Calculated results with some random noise added

monoclinic HfO2, Mg on Hf's site next to N on O's site by approximate HSE06 (remark: Mg_Hf–N_O(+3) has rearranged away from the named sites) => distance of the +3/+2 level below the conduction band 4.56 eV
wurtzite GaN, Sn on the Ga site beside a Fe_Ga substitution by approximate HSE06 => +1/0 level, VBM-referenced 2.19 eV
theta-Al2O3, nearest-neighbour configuration of the O vacancy and the V_O defect by approximate HSE06 => complex binding energy, v_O(0) + v_O(+2) → v_O–v_O(+2) 0.17 eV